Estimated by a model fitted to DFT

Calculations on antimony replacing a carbon atom paired with a fluorine interstitial in 4H-SiC with estimated HSE06 yield an energy gain upon Sb_C(+1) + F_i(-1) → Sb_C–F_i(0) of 0.88 eV. Calculations on C on Zr's site next to Sb on Zr's site in HfZrO4 in Pc (an ordered alloy) with ML-estimated HSE06 yield a binding energy for E_F pinned at mid-gap of 0.61 eV. With ML-HSE06, we obtain for the K_Hf-La_Hf complex in polar orthorhombic HfO2 in Pca21 (remark: shallow levels aren't counted) a ε(0/-1) above the valence band maximum of 1.14 eV. With ML-predicted HSE06, we obtain for one Ta atom in place of a host Zr atom as a nearest neighbour of Nb at a site normally held by Zr in monoclinic ZrO2 a E_B (neutral) of 0.39 eV. Calculations on palladium at a silicon site beside substitutional gold on the silicon sublattice in diamond cubic Si with ML-estimated HSE06 (remark: shallow levels aren't counted) yield a location of ε(0/-1) above the valence band edge of 0.6 eV. With ML-HSE06, we obtain for a complex of a Mn_Al substitution and an O_i interstitial in wurtzite AlN a binding energy (attraction positive) for Mn_Al(+2) + O_i(0) → Mn_Al–O_i(+2) of 0.43 eV. With ML-HSE06, we obtain for the Al_Sn-I_O complex in alpha-SnO in P4/nmm (remark: shallow levels aren't counted) a transition level above valence band (+1/0) of 0.11 eV. Calculations on Mn on Ga's site next to Y on Ga's site in wurtzite GaN with estimated HSE06 yield a binding energy of the complex formed via Mn_Ga(+2) + Y_Ga(0) → Mn_Ga–Y_Ga(+2) of 0.22 eV. With ML-estimated HSE06, we obtain for the La_Ca-Te_F pair in cubic CaF2 a binding energy (positive if they attract) (La_Ca(0) + Te_F(-1) + e⁻ → La_Ca–Te_F(-2)) of 0.56 eV. Calculations on the Be_B–V_B complex in the +2 charge state in BAs (zinc-blende) with ML-predicted r2SCAN yield a diffusion barrier of 3.11 eV. Calculations on a nearest-neighbor pair of a N_i interstitial and nitrogen at a carbon site in C in Fd-3m with ML-HSE06 yield a binding energy when E_F lies at mid-gap of 3.45 eV. With ML-predicted HSE06, we obtain for one P atom in place of a host Al atom next to the Cl_O substitutional defect in corundum (Al2O3) (remark: shallow levels aren't counted) a +1/-1 level, VBM-referenced of 5.52 eV. Calculations on Si_i in the +2 charge state in bixbyite In2O3 with ML-estimated HSE06 yield a migration enthalpy of 1.57 eV. Calculations on B on Cd's site next to a vacancy of Cd in zinc-blende CdTe with surrogate HSE06 yield a binding energy (attraction positive) for B_Cd(+1) + v_Cd(-2) → B_Cd–v_Cd(-1) of 0.65 eV. Calculations on the nearest-neighbour pair of Y on the Zr sublattice and Hf on the Zr sublattice in zircon (ZrSiO4) with estimated HSE06 yield a defect-pair binding energy for Hf_Zr(-1) + Y_Zr(-1) → Hf_Zr–Y_Zr(-2) of -0.22 eV. Calculations on a nitrogen vacancy paired with a missing nitrogen atom in β-Si3N4 with ML-HSE06 (remark: shallow levels aren't counted) yield a distance of the 0/-1 level below the conduction band of 2.47 eV. Calculations on Ca on the La sublattice paired with substitutional Na on the La site at nearest-neighbour distance in rhombohedral LaAlO3 with estimated HSE06 yield a reaction energy gain for Ca_La(0) + Na_La(0) → Ca_La–Na_La(0) of 0.69 eV. Calculations on the nearest-neighbour configuration of one W atom in place of a host In atom and a single Be atom replacing In in zinc-blende InP in F-43m with ML-HSE06 yield a binding energy for all-neutral constituents of 1.57 eV. Calculations on Au replacing a Ge atom paired with an O interstitial in germanium with estimated HSE06 yield a binding energy associated with Au_Ge(0) + O_i(0) → Au_Ge–O_i(0) of 0.45 eV. Calculations on the Li interstitial paired with one Hf atom in place of a host Ga atom at nearest-neighbour distance in zinc-blende GaAs in F-43m with surrogate HSE06 yield a complex binding energy with E_F at mid-gap of -0.26 eV. With ML-r2SCAN, we obtain for Ru in interstitial configuration [0] in ZnO in P63mc (wurtzite) a migration barrier of 1.18 eV. With surrogate r2SCAN, we obtain for Sb migration by the interstitial mechanism in SiO2 in P3221 (α-quartz, charge +5) a migration energy of 1.75 eV. With surrogate HSE06, we obtain for the nearest-neighbour pair of an interstitial O atom and Be substituting for Ga in β-Ga2O3 a fixed-charge binding energy (q = +2) of 1.12 eV. Calculations on a nearest-neighbor pair of a N interstitial and Sb substituting for Sn in rutile SnO2 with ML-predicted HSE06 yield a fixed-charge binding energy (q = 0) of 0.65 eV. Calculations on a single Si atom replacing Ga paired with Y on the In sublattice at nearest-neighbour distance in crystalline InGaZnO4, with Ga and Zn ordered in rows with ML-predicted HSE06 yield a binding energy (positive if they attract) (Si_Ga(+1) + Y_In(0) → Si_Ga–Y_In(+1)) of 0.11 eV. Calculations on the Li interstitial immediately neighbouring F at an interstitial site in rutile GeO2 with ML-predicted HSE06 yield a binding energy of the neutral pair of 3.51 eV. With ML-estimated HSE06, we obtain for Mn at a site normally held by Ga immediately neighbouring the N interstitial in zinc-blende GaSb (remark: shallow levels aren't counted) a ε(+1/0) above the valence band maximum of 0.03 eV. Calculations on the Ga_S-Sb_Zn pair in zinc-blende ZnS with ML-HSE06 yield a binding energy (Fermi level at mid-gap) of 1.34 eV.